Output of a DFT surrogate for materials that may not exist.

* Sc8In3Ga4Sn2 [Cc]: ML-r²SCAN lowest free-carrier plasma energy 1.6 eV
* HfW2InC [P4/mmm]: ML-r²SCAN lowest free-carrier plasma energy 3.7 eV